Tl2Si4O9 (I4/mmm) by ML-r2SCAN meta-GGA -> κ_min 0.86 W/(m·K)